Estimates, from a fitted model

compound | ML-estimated enthalpy of formation [eV/at.]
Cd2S6 = -0.39
Sr5Ga3F19 = -3.7
Zr3Rh = -0.52
MgSc2O4 (Fd-3m) = -3.7
Cs2NaCeF6 = -3.6
Na5Co3F14 (P4/mnc) = -2.6
Li2SiSe3 = -1.0
Zn2C = 0.15
LaNd3CdSe7 = -1.9
Rb2SeO3 = -1.7
Ni(BiTe2)2 = -0.20
SnSO3 = -1.5
PdSe0.8Te1.2 (C2/c) = -0.31
OsCl4 = -0.57
Cs2NdO3 = -2.4
KLaCl4 = -2.6
Zr3Nb3Si7 = -0.8
La3Yb4Cr3O15 = -3.4
Bi2Ge2O5 = -1.5
Ag2S5 = -0.04
Cs2H8SeS4 = -0.53
Cs0.85Li0.15O1.87 (I4/mmm) = -1.0
TiRh2Si = -1.0